Approximate values: calculated results with some random noise added.

Next is interstitial Na at the Ge/Si(111) interface (1.95×10¹⁴ per cm²), where approximate HSE06 puts the energy change on moving the impurity from bulk silicon to the interface at about -0.22 eV.
The approximate r2SCAN upper limit on E_mig for 3D diffusion for diffusion of Ni-site Ti via Ni vacancies in orthorhombic nickel monosilicide (remark: The lowest form has the vacancy as far from the guest as the definition allows, so they may repel, and be kept together only by the definition) is 2.49 eV.
Result for Ti diffusing interstitially in monoclinic hafnia (net charge +4), approximate r2SCAN level, upper limit on E_mig for 3D diffusion: 2.1 eV.
For the 3D migration energy barrier Em for Na migration by the interstitial mechanism in CdTe (F-43m, zinc-blende, charge +1), the approximate r2SCAN value is 0.1 eV.
For Ccce AuSn4(010) on I4/mcm Zr2Si(001), we find the approximate r2SCAN+rVV10 W_sep to be 3.0 J/m².
System: ZnTe/Zn0.125Cd0.875Se on ZnTe(001); functional: approximate HSE06 with spin–orbit coupling; valence band offset (ZnTe relative to Zn0.125Cd0.875Se): 0.60 eV.
